Predictions of a model fitted to DFT for materials that may not exist (not first-principles results)

According to ML-r²SCAN+rVV10, YSc7P5S2 (space group Cmc21) has a reflectance (λ = 650 nm) of 25.1 %. According to ML-DFT (r2SCAN), Y3In4Sn4 (space group No. 71) has a reflectance (λ = 650 nm) of 67.5 %.